Surrogate-model predictions for known or invented materials (not simulated directly)

ML-DFT-r2SCAN run on TiZn6Al (space group Cmmm) finished: average linear thermal expansion coefficient at 300 K = 17.5 ppm/K
ML-DFT-r2SCAN run on Y3Mg2LaS8(01-12) surface (space group R-3m), from the bulk band edges finished: E_vac − E_VBM = 5.92 eV
ML-DFT-r2SCAN run on amorphous Zr55Hf33Al8Si4 oxynitride with 34% N (remark: a learned potential made the glass) finished: static relative permittivity = 24.2
ML-r²SCAN+rVV10 run on P41212 SiO2(101) on R-3m RbTbS2(10-14) (remark: this method failed a lab check) finished: work of separation W_sep = 1.33 J/m²
ML-DFT-r2SCAN run on La2TaSbAsAu6 (space group P4/mmm) finished: formation energy from the elements = -0.56 eV/atom
ML-r²SCAN+rVV10 run on monolayer MoSSe (Se side down) on Mg(10-10) finished: unrelaxed interfacial cleavage energy = 0.53 J/m²
ML-DFT-r2SCAN run on Rb4Mg2S5 (space group P1) finished: εs = 7.3
ML-DFT-HSE06 run on KGa3Te8Cl12 (space group R32) finished: estimated bandgap = 2.09 eV
ML-HSE06 + SOC run on interface of InAsP (6.25% P) with AlGaSb (12.5% Al) grown on InP(001) (remark: this method failed a lab check) finished: conduction band discontinuity ΔEc (positive if higher in Al0.125Ga0.875Sb) = 1.03 eV
ML-r²SCAN+rVV10 run on Zn2Co3Ge3Se8 (space group P-43m) finished: bulk elastic modulus = 62 GPa
ML-r²SCAN with HSE06's shift run on amorphous silicon boron tin aluminum oxynitride (B/(Si+B+Sn+Al) = 0.12, Sn/(Si+B+Sn+Al) = 0.1, Al/(Si+B+Sn+Al) = 0.06, N/(N+O) = 0.38) (remark: a learned potential made the glass; this method failed a lab check) finished: estimated E_Tauc = 4.28 eV
ML-r²SCAN+rVV10 run on ML SnS in contact with RuO2(110) finished: unrelaxed interfacial cleavage energy = 1.90 J/m²
ML-r²SCAN with hybrid band edges run on ML MoS2 with an amorphous Al0.5Ge0.5O1.5N0.17 overlayer (remark: a learned potential made the glass; this method failed a lab check) finished: conduction-edge offset (Al0.5Ge0.5O1.5N0.17 relative to MoS2) = 1.08 eV
ML-r²SCAN with HSE06 band edges run on NaVO2F2 (space group P21), Br_O defect (remark: further charges may be stable) finished: transition level ε(+1/0) measured from the VBM = 2.48 eV
ML-r²SCAN+rVV10 with HSE06 band edges run on Cmcm SnSe(010) deposited on Fm-3m LaP(100) finished: valence band discontinuity ΔEv (positive if higher in SnSe) = 0.04 eV
ML-r²SCAN+rVV10 with HSE06 band edges run on Pmmn Ag3Sn(001) deposited on Ibam Ba2ZnBi2(010) (remark: this method failed a lab check) finished: n-SBH = 0.20 eV
ML-r²SCAN with HSE06 band edges run on Nb2O5 (space group C2/c), Ta_Nb defect (remark: further charges may be stable) finished: transition level ε(0/−1) measured from the VBM = 4.02 eV
ML-r²SCAN+U run on BaGa3(PO4)3 (space group Imma) finished: formation energy from the elements = -2.49 eV/atom
ML-r²SCAN+rVV10 with HSE06 band edges run on CsMg2AlTe4 (space group I-42m), Ba on Cs's site, in the growth that favours it most (remark: further charges may be stable) finished: E_form (EF at midgap) = 0.37 eV
an ML model of a dielectric-dependent hybrid + SOC run on interface of Ba0.5Ca0.5Sn0.75Ti0.25O3 with Sr0.5Pb0.5Hf0.75Sn0.25O3 grown on Ba0.5Ca0.5Sn0.75Ti0.25O3(001) (remark: this method failed a lab check) finished: valence band discontinuity ΔEv (positive if higher in Ba0.5Ca0.5Sn0.75Ti0.25O3) = -1.22 eV
ML-DFT-r2SCAN run on amorphous SiO2/HfO2 interface modified by an oxide layer of 75 at.% Sc and 25 at.% Sr on a cation basis (remark: a learned potential made the glass; this method failed a lab check; the HfO2 is largely crystalline) finished: gate threshold voltage shift = -0.453 V
ML-DFT-r2SCAN run on amorphous SiO2/HfO2 interface modified by an oxide layer of 75 at.% Ba and 25 at.% Ag on a cation basis (remark: a learned potential made the glass; this method failed a lab check; the HfO2 is largely crystalline) finished: gate threshold voltage shift = -1.344 V
ML-RPBE run on La2N4C(021) surface (space group Pbam) finished: ΔE_ads(OH) at the RPBE level = -0.10 eV
ML-r²SCAN0 run on LaNdO2(O2) (space group P21/m) (remark: without LO-TO splitting) finished: highest optical phonon frequency at Γ = 933 cm⁻¹